These calculated values have been blurred a little, so none is exact

When a complex of a vacant Si site and interstitial H in 4H-SiC (space group P63mc) is calculated with approximate HSE06 (remark: v_Si–H_i can rearrange into a lower defect), the -1/-2 level, VBM-referenced is 2.31 eV.
We ran approximate HSE06 on the Sr_Hf-Ta_Hf complex in monoclinic HfO2 (remark: the host may rearrange around Sr_Hf–Ta_Hf(+1)) and found that its position of the +1/0 level above the VBM is 0.95 eV.